{"formula": "F-43m BAs(110)/Pm-3m KMgF3(110)", "xc": "ML-r²SCAN+rVV10", "remark": "this method failed a lab check", "work of separation [J m⁻²]": 0.78}
{"formula": "Fd-3m Lu2Ti2O7(110)/P6_3/mmc Hf2S(0001)", "xc": "ML-r²SCAN+rVV10", "remark": "this method failed a lab check", "work of separation [J m⁻²]": 2.48}
{"formula": "I4_1/amd CaCrO4(100)/Pnma YF3(111)", "xc": "ML-r²SCAN+rVV10", "remark": "this method failed a lab check", "work of separation [J m⁻²]": 0.89}
{"formula": "P6_3mc GaN(0001)B/P6_3/mmc Mg(10-10)", "xc": "ML-r²SCAN+rVV10", "remark": "this method failed a lab check", "work of separation [J m⁻²]": 2.69}
{"formula": "P4/nmm LaOCl(001)/Fm-3m PbS(100)", "xc": "ML-r²SCAN+rVV10", "remark": "this method failed a lab check", "work of separation [J m⁻²]": 0.37}
{"formula": "P4/nmm LaCuOSe(102)/Pnma Na2S5(011)", "xc": "ML-r²SCAN+rVV10", "remark": "this method failed a lab check", "work of separation [J m⁻²]": 0.52}
{"formula": "Pmmn CuTe(001) on Fm-3m ZnTe(100)", "xc": "ML-r²SCAN+rVV10", "remark": "this method failed a lab check", "work of separation [J m⁻²]": 0.31}
{"formula": "Cc Ga2Se3(010)/C2/m Ga2O3(100)", "xc": "ML-r²SCAN+rVV10", "remark": "this method failed a lab check", "work of separation [J m⁻²]": 0.49}
{"formula": "Pnma Pt3Ge2(001)/P-1 Bi4O7(010)", "xc": "ML-r²SCAN+rVV10", "remark": "this method failed a lab check", "work of separation [J m⁻²]": 1.31}
{"formula": "Fd-3m Mg2GeO4(111) on Pmc21 AlGaN2(100) [wurtzite (11-20)]", "xc": "ML-r²SCAN+rVV10", "remark": "this method failed a lab check", "work of separation [J m⁻²]": 2.72}
{"formula": "P6_3/mmc La(0001)/Pnma BiCuS2(100), coincidence cell 3", "xc": "ML-r²SCAN+rVV10", "remark": "this method failed a lab check", "work of separation [J m⁻²]": 3.06}
{"formula": "P-3m1 Sc2C(0001)/Pnma FeB(001)", "xc": "ML-r²SCAN+rVV10", "remark": "this method failed a lab check", "work of separation [J m⁻²]": 3.88}
{"formula": "Pbca ZnAs(010)/Pnma LaGaO3(001)", "xc": "ML-r²SCAN+rVV10", "remark": "this method failed a lab check", "work of separation [J m⁻²]": 1.09}
{"formula": "Pmmn Cu3Al(001)/P6_3/mmc Al5C3N(0001)", "xc": "ML-r²SCAN+rVV10", "remark": "this method failed a lab check", "work of separation [J m⁻²]": 1.14}
{"formula": "Fm-3m LaBi(100)/P6_3/m AcCl3(10-10)", "xc": "ML-r²SCAN+rVV10", "remark": "this method failed a lab check", "work of separation [J m⁻²]": 0.39}
{"formula": "Pm-3m RuAl(110)/P6_3/mmc GaS(0001)", "xc": "ML-r²SCAN+rVV10", "remark": "this method failed a lab check", "work of separation [J m⁻²]": 0.85}
{"formula": "P4/mbm V3B2(100)/I-42d CuPN2(100)", "xc": "ML-r²SCAN+rVV10", "remark": "this method failed a lab check", "work of separation [J m⁻²]": 4.54}
{"formula": "P6_3/m Nb3Se4(11-20)/P31c Si3N4(10-10)", "xc": "ML-r²SCAN+rVV10", "remark": "this method failed a lab check", "work of separation [J m⁻²]": 1.22}
{"formula": "Pm-3m CoAl(110)/R-3m RbLaO2(0001), coincidence cell 2", "xc": "ML-r²SCAN+rVV10", "remark": "this method failed a lab check", "work of separation [J m⁻²]": 0.42}
{"formula": "Pmc21 AlInN2(100) [wurtzite (11-20)] on Fm-3m SrS(100)", "xc": "ML-r²SCAN+rVV10", "remark": "this method failed a lab check", "work of separation [J m⁻²]": 0.99}
{"formula": "P2_1/m ZrSe3(001)/Immm Sr2PdO3(101)", "xc": "ML-r²SCAN+rVV10", "remark": "this method failed a lab check", "work of separation [J m⁻²]": 0.64}
{"formula": "P2_1/c La2Si2O7(011)/P-4m2 InGaP2(112) [zincblende (110)]", "xc": "ML-r²SCAN+rVV10", "remark": "this method failed a lab check", "work of separation [J m⁻²]": 0.73}
{"formula": "Fm-3m Au(110)/R3m InGaZnO4(11-20)", "xc": "ML-r²SCAN+rVV10", "remark": "this method failed a lab check", "work of separation [J m⁻²]": 1.11}
{"formula": "R-3m NaTmS2(10-14) on P-3m1 Ti2O(01-11)", "xc": "ML-r²SCAN+rVV10", "remark": "this method failed a lab check", "work of separation [J m⁻²]": 1.38}